Au in Fm-3m, dilute Ru solute | ML-r²SCAN | enthalpy of solution from the pure element 1.41 eV
titanium in No. 194, isolated Pt impurity | ML-r²SCAN | enthalpy of solution from the pure element -1.80 eV
α-elemental chromium, isolated As impurity | ML-r²SCAN | enthalpy of solution from the pure element 0.46 eV
elemental tin in No. 141, isolated Hf impurity | ML-r²SCAN | enthalpy of solution from the pure element 0.70 eV